At the ML-r2SCAN meta-GGA level, Tb on c-BN(001) shows an interface energy of 1.00 J/m².